Please note that all values here are machine-learned estimates of the indicated method's results, not actual calculations or measurements. Some random noise has been added.

The relaxed work of separation that surrogate r2SCAN assigns to Pb(111) deposited over an amount of Cr equivalent to 1.44 ML on TaN(10-10) (tungsten carbide structure) (remark: not checked against measurements) is 2.4 J/m2.
Our surrogate r2SCAN estimate of the work of separation (relaxed separated slabs minus the joined interface, per unit area, with the impurity on its preferred side) for the Co(0001)/TiO2(100) (rutile structure) boundary decorated with 13.6 atoms/nm² of N (remark: not checked against measurements) is 0.06 J/m².
We report the surrogate r2SCAN+rVV10 relaxed work of adhesion for Rh(001) deposited over Al at 1/3 monolayer coverage on monazite-type LaPO4(010) (remark: this method failed a lab check: a work of adhesion's change between two substrates) as 1.3 J/m2.
Note on an overlayer of Cr(110) on Pb-ended PbTiO3(100) (tetragonal perovskite structure) with 0.62 ML of H at the buried interface (remark: this method failed a lab check: a work of adhesion's change between two substrates): film-substrate work of separation (including relaxation, with the impurity remaining on the surface where it is more stable) with surrogate r2SCAN+rVV10 is about 0.57 J/m².
Surrogate r2SCAN+rVV10 predicts the work of adhesion (energy per area to part the interface into relaxed surfaces, leaving the impurity where the energy is lower) for the Au(111)/LiTaO3(10-10) (lithium niobate structure) stack with Cl impurities at 9.9e14 cm⁻² between the layers (remark: this method failed a lab check: a work of adhesion's change between two substrates) to be 0.7 J/m2.
As for a layer of Rh(111) on a substrate of IrO2(110) (rutile structure) with 6.7 atoms of N per square nanometre sandwiched between them (remark: this method has passed no lab check, and failed one on pairs that react), the interfacial work of separation with surrogate r2SCAN+rVV10 comes out at 1.7 J/m².
For the Ni(001)/RuO2(110) (rutile structure) boundary decorated with Ti at a coverage of 0.15 ML (remark: this method has passed no lab check, and failed one on pairs that react), the surrogate r2SCAN+rVV10 relaxed work of separation is about 2.7 J/m².
The relaxed film-substrate work of separation that surrogate r2SCAN+rVV10 assigns to the Tl(0001)/scheelite-type BaWO4(001) stack with 1.0e15 atoms/cm² of C between the layers (remark: this method failed a lab check: a work of adhesion's change between two substrates) is 0.38 J/m2.
[surrogate r2SCAN+rVV10] The relaxed separation work for TiO2-ended cubic perovskite-type SrTiO3(001) covered first with S impurities at 1.2e15 cm⁻² and then with Ni(001) (remark: this method failed a lab check: a work of adhesion's change between two substrates) is 0.49 J/m2.
The predicted relaxed work of separation for the Ag(111)/LaGaO3(010) (orthorhombic perovskite structure) interface after the addition of Cl at a dose of 1.1e15 cm^-2 (remark: this method failed a lab check: a work of adhesion's change between two substrates), using surrogate r2SCAN+rVV10, is 1.1 J/m².
The relaxed work of adhesion obtained with surrogate r2SCAN for the Mo(110)/Pd2Si(10-11) (Fe2P structure) interface with 0.75 ML of H (remark: not checked against measurements) is 1.44 J/m2.
[surrogate r2SCAN] The relaxed separation work for Hf(0001) deposited over an amount of Al equivalent to 0.75 ML on Ta2C(01-11) (anti-CdI2 structure) (remark: not checked against measurements) is 3.6 J/m².
Note that the surrogate r2SCAN+rVV10 relaxed separation work for Ba(110) on B-ended VB2(0001) (aluminium diboride structure) with 9.0 atoms of N per square nanometre between them (remark: this method has passed no lab check, and failed one on pairs that react) is 2.3 J/m2.
For the Pt(001)/TiO2(100) (rutile structure) interface with Zr at an areal density of 11.1 nm^-2 (remark: this method failed a lab check: a work of adhesion's change between two substrates), the surrogate r2SCAN+rVV10 work of adhesion (energy per area to part the interface into relaxed surfaces, leaving the impurity where the energy is lower) is about 2.0 J/m2.
With exchange and correlation described by surrogate r2SCAN, the relaxed adhesion energy (work per area to split the interface, minimized over which surface keeps the impurity) for Ru(0001) bonded to CaF2(111) (fluorite structure) with 10.1 atoms of Cr per square nanometre in between (remark: not checked against measurements) is about 0.77 J/m2.
For a system consisting of the Os(0001)/C-ended WC(0001) (tungsten carbide structure) interface with H at a dose of 1.0e15 cm^-2 (remark: not checked against measurements), the surrogate r2SCAN separation energy per unit area (after relaxation, impurity kept on the side that minimizes the energy) is about 1.92 J/m2.
We consider the AgMg(110)/LaScO3(100) (orthorhombic perovskite structure) interface after the addition of H at a coverage of 1/2 ML (remark: not checked against measurements), for which the surrogate r2SCAN film-substrate work of separation (including relaxation, with the impurity remaining on the surface where it is more stable) is 1.33 J/m2.
The surrogate r2SCAN+rVV10 relaxed work of separation for a film of Cu(111) on HfO2(-111) (baddeleyite structure) with an amount of O equivalent to 0.19 ML at the interface (remark: this method failed a lab check: a work of adhesion's change between two substrates) is 1.8 J/m².
